These calculated values have been blurred a little, so none is exact

Q: What does approximate HSE06 give for N on the O site next to a H atom at an interstitial site in β-Ga2O3?
A: The +3/+2 thermodynamic level below the CBM is 3.02 eV.

Task: estimate the approximate HSE06 result for the V_Sr-V_Sr pair in antiferrodistortive SrTiO3 (remark: sensitive to the host's soft mode; the perfect host can distort, which the reference lacks; v_Sr–v_Sr(-4) may not be converged).
Answer: binding energy (positive if they attract) (Fermi level at mid-gap) -0.07 eV

Task: estimate the approximate HSE06 result for the first-neighbour pair formed by Sc at a site normally held by Al and an extra N atom between lattice sites in wurtzite AlN (P63mc).
Answer: defect-pair binding energy for Sc_Al(0) + N_i(-1) → Sc_Al–N_i(-1) 1.2 eV

Q: What does approximate HSE06 give for interstitially diffusing Na [+1] in C (Fd-3m) (diamond-cubic)?
A: The migration barrier (in all three dimensions) is 2.3 eV.

Task: estimate the approximate HSE06 result for interstitially diffusing Cr carrying total charge +1 in InP (F-43m) (zinc-blende, unpaired electrons: 5).
Answer: long-range migration barrier (in all three dimensions) 0.85 eV

Q: What does approximate HSE06 give for Si on Hf's site next to interstitial Cu in monoclinic HfO2 (P21/c)?
A: The binding energy (positive if they attract) (between neutral defects) is 1.74 eV.

Task: estimate the approximate HSE06 result for Al on Zr's site next to Mg on Zr's site in monoclinic ZrO2 (P21/c) (remark: the host may rearrange around Al_Zr–Mg_Zr(+2); the host may rearrange around Al_Zr–Mg_Zr(+1)).
Answer: +2/+1 transition level relative to the CBM (downward) 4.99 eV

Q: What does approximate HSE06 give for Hf substituting for Al as a nearest neighbour of Zr substituting for Al in alpha-Al2O3 (R-3c)?
A: The E(0/-1) − E_VBM is 7.16 eV.

Q: What does approximate HSE06 give for the F_O-Na_Mg pair in rock-salt MgO?
A: The binding energy (attraction positive) for F_O(+1) + Na_Mg(-1) → F_O–Na_Mg(0) is 0.77 eV.

Task: estimate the approximate r2SCAN result for interstitial In atoms in charge state +1 in GaSb (zinc-blende).
Answer: diffusion barrier (in all three dimensions) 2.02 eV

Task: estimate the approximate HSE06 result for Sn at a site normally held by Si and a single F interstitial side by side in Si-I.
Answer: (+1/-1) level measured from the valence band maximum 0.74 eV

Q: What does approximate HSE06 give for Fe on Ga's site next to Zn on Ga's site in wurtzite GaN?
A: The fixed-charge binding energy (q = 0) is 0.25 eV.

Task: estimate the approximate HSE06 result for aluminum replacing a silicon atom paired with interstitial copper in low quartz (SiO2).
Answer: binding energy with the Fermi level at the valence band's top 1.1 eV

Q: What does approximate r2SCAN give for the 0 state of substitutional Sb on the Si sublattice diffusing with a Si vacancy in SiC (F-43m) (3C, unpaired electrons: 1)?
A: The migration barrier (in all three dimensions) is 4.87 eV.

Task: estimate the approximate HSE06 result for the H_i-H_i complex in hexagonal La2O3.
Answer: binding energy of the -2 complex 0 eV

Q: What does approximate HSE06 give for the nearest-neighbour configuration of substitutional La on the Zr site and a vacant O site in HfZrO4 (Pc) (an ordered alloy)?
A: The reaction energy gain for La_Zr(-1) + v_O(-2) → La_Zr–v_O(-3) is 0.33 eV.

Task: estimate the approximate HSE06 result for a nearest-neighbor pair of a V_Ga vacancy and a Si_Ga substitution in In0.5Ga0.5As, with In and Ga in alternate (001) planes (the real alloy is mostly random) (remark: Si_Ga–v_Ga(-2) can rearrange into a lower defect; Si_Ga–v_Ga can rearrange into a lower defect; v_Ga can rearrange into a lower defect).
Answer: charge-conserving binding energy for Si_Ga(+1) + v_Ga(-3) → Si_Ga–v_Ga(-2) 0.94 eV

Task: estimate the approximate HSE06 result for substitutional Al on the Zn sublattice paired with a Mg_Zn substitution in InGaZnO4 (P2/m) (an ordered alloy).
Answer: complex binding energy with E_F at the valence band's top 0.15 eV

Task: estimate the approximate HSE06 result for the 1NN complex of one Y atom in place of a host Ge atom with a vacancy left by a missing O atom in quartz-type GeO2 (remark: the host may rearrange around Y_Ge–v_O(-1); Y_Ge can rearrange into a lower defect).
Answer: complex binding energy, Y_Ge(-1) + v_O(0) → Y_Ge–v_O(-1) 0.57 eV

Q: What does approximate r2SCAN give for Ge migration by the interstitial mechanism in AlAs (F-43m) (zinc-blende, charge 0)?
A: The rate-limiting migration barrier (in all three dimensions) is 0.51 eV.

Q: What does approximate HSE06 give for the B_Si-V_O pair in zircon-type HfSiO4?
A: The neutral binding energy is 3.4 eV.

Q: What does approximate r2SCAN give for F migration by the interstitial mechanism in TiC (Fm-3m) (rock-salt)?
A: The hopping barrier for long-range diffusion (in all three dimensions) is 4.67 eV.

Q: What does approximate HSE06 give for the nearest-neighbour pair of Hf on the Y sublattice and the Zr_Y substitutional defect in cubic Y2O3 (Ia-3)?
A: The association energy for Hf_Y(+1) + Zr_Y(+1) → Hf_Y–Zr_Y(+2) is -0.16 eV.

Task: estimate the approximate r2SCAN result for Ca migration by the interstitial mechanism in BN (P63/mmc) (hexagonal, charge +2).
Answer: migration barrier (within the (0 0 1) plane) 0.53 eV